A fitted model's guesses for possibly hypothetical materials (not first-principles results)

We ran ML-r2SCAN on YPtCuAs2 (I-4m2) and found that its root-mean-square Fermi velocity is 5.87 ×10⁵ m/s. When MgRh12N6 (R-3m) is calculated with ML-r2SCAN, the root-mean-square Fermi velocity is 2.58 ×10⁵ m/s. We ran ML-r2SCAN on ScInPSe (P-4m2) and found that its root-mean-square Fermi velocity is 7.03 ×10⁵ m/s. We ran ML-r2SCAN on Ti4ZnN2 (Cmcm) and found that its root-mean-square Fermi velocity is 3.40 ×10⁵ m/s. When MgNi7Cu4 (P-1) is calculated with ML-r2SCAN, the root-mean-square Fermi velocity is 2.97 ×10⁵ m/s. We ran ML-r2SCAN on ThIr2Au2 (I4/mmm) and found that its root-mean-square Fermi velocity is 4.65 ×10⁵ m/s. When NaIn4S8 (Cmmm) is calculated with ML-r2SCAN, the root-mean-square Fermi velocity is 2.28 ×10⁵ m/s. We ran ML-r2SCAN on Au2Sb (I4/mmm) and found that its root-mean-square Fermi velocity is 11.7 ×10⁵ m/s.